Output of a DFT surrogate (not calculations)

According to ML-HSE06 with spin–orbit coupling, Ge/Si0.40625Ge0.59375 on Ge0.96875Sn0.03125(001) (remark: this method failed a lab check) has a band offset VBM(Ge) − VBM(Si0.40625Ge0.59375) of 0.21 eV. According to ML-HSE06 with spin–orbit coupling, the CdSeTe (Te fraction 0.8125)/CdMgTe (Cd fraction 0.875) heterojunction on CdTe(110) (remark: this method failed a lab check) has a band offset VBM(CdSe0.1875Te0.8125) − VBM(Cd0.875Mg0.125Te) of 0.02 eV. At the ML-HSE06 with spin–orbit coupling level, Si/Si0.40625Ge0.59375 on Ge(110) (remark: this method failed a lab check) shows a band offset VBM(Si) − VBM(Si0.40625Ge0.59375) of -0.31 eV. At the ML-HSE06 with spin–orbit coupling level, In0.375Al0.625As0.75P0.25/Hg0.0625Mg0.9375S on InP(110) (remark: this method failed a lab check) shows a band offset VBM(In0.375Al0.625As0.75P0.25) − VBM(Hg0.0625Mg0.9375S) of 1.80 eV. According to ML-HSE06 with spin–orbit coupling, ZnSe0.5Te0.5/In0.125Ga0.875As0.125Sb0.875 on InP(001) (remark: this method failed a lab check) has a band offset VBM(ZnSe0.5Te0.5) − VBM(In0.125Ga0.875As0.125Sb0.875) of -1.20 eV. According to ML-HSE06 with spin–orbit coupling, the AlP/CdS0.625Se0.3125Te0.0625 heterojunction on AlAs0.66Sb0.34(110) (remark: this method failed a lab check) has a band offset VBM(AlP) − VBM(CdS0.625Se0.3125Te0.0625) of 0.27 eV. At the ML-HSE06 with spin–orbit coupling level, Si0.46875Ge0.53125/MgS on Si0.5Ge0.5(001) (remark: this method failed a lab check) shows a band offset VBM(Si0.46875Ge0.53125) − VBM(MgS) of 2.42 eV. At the ML-HSE06 with spin–orbit coupling level, AlP/In0.125Al0.875As0.4375P0.5625 on GaAs(001) (remark: this method failed a lab check) shows a band offset VBM(AlP) − VBM(In0.125Al0.875As0.4375P0.5625) of -0.21 eV. According to ML-HSE06 with spin–orbit coupling, In0.875Al0.125As/In0.5Al0.5As on InP(001) (remark: this method failed a lab check) has a band offset VBM(In0.875Al0.125As) − VBM(In0.5Al0.5As) of 0.31 eV. According to ML-HSE06 with spin–orbit coupling, the GaSb/In0.1875Al0.1875Ga0.625As heterojunction on InP(001) (remark: this method failed a lab check) has a band offset VBM(GaSb) − VBM(In0.1875Al0.1875Ga0.625As) of 0.84 eV. At the ML-HSE06 with spin–orbit coupling level, the Si0.6875Ge0.21875Sn0.09375/GaAs heterojunction on Ge(001) (remark: this method failed a lab check) shows a band offset VBM(Si0.6875Ge0.21875Sn0.09375) − VBM(GaAs) of 0.16 eV. At the ML-HSE06 with spin–orbit coupling level, the InGaAs (In fraction 0.9375)/InGaSb (In fraction 0.1875) heterojunction on InP(001) (remark: this method failed a lab check) shows a band offset VBM(In0.9375Ga0.0625As) − VBM(In0.1875Ga0.8125Sb) of -0.79 eV. According to ML-HSE06 with spin–orbit coupling, the In0.4375Ga0.5625As0.75Sb0.25/Hg0.5625Zn0.125Mg0.3125S0.875Se0.125 heterojunction on InP(001) (remark: this method failed a lab check) has a band offset VBM(In0.4375Ga0.5625As0.75Sb0.25) − VBM(Hg0.5625Zn0.125Mg0.3125S0.875Se0.125) of 1.28 eV. At the ML-HSE06 with spin–orbit coupling level, In0.9375Ga0.0625As/In0.6875Al0.3125P on InP(110) (remark: this method failed a lab check) shows a band offset VBM(In0.9375Ga0.0625As) − VBM(In0.6875Al0.3125P) of 0.67 eV. According to ML-HSE06 with spin–orbit coupling, the ZnCdSe (Zn fraction 0.4375)/MgSe heterojunction on Zn0.25Cd0.75Se(001) (remark: this method failed a lab check) has a band offset VBM(Zn0.4375Cd0.5625Se) − VBM(MgSe) of 0.84 eV. According to ML-HSE06 with spin–orbit coupling, the CdMgS (Cd fraction 0.9375)/HgMgS (Hg fraction 0.375) heterojunction on GaSb(001) (remark: this method failed a lab check) has a band offset VBM(Cd0.9375Mg0.0625S) − VBM(Hg0.375Mg0.625S) of -0.03 eV.